Approximate values from a learned model for possibly hypothetical materials

amorphous Sb57Sn29Mg10Y4 oxide by ML-DFT (r2SCAN) (remark: a learned potential made the glass) => static k value 14.2
amorphous Al–W–Ta–O (14.1 at.% Al, 8.8 at.% W, 8.5 at.% Ta and 68.7 at.% O) by ML-DFT (r2SCAN) (remark: a learned potential made the glass) => static k value 9.9